Estimates, from a fitted model

The ML-estimated band-gap energy of CsH3(SeS3)2 is of order 2.5 eV.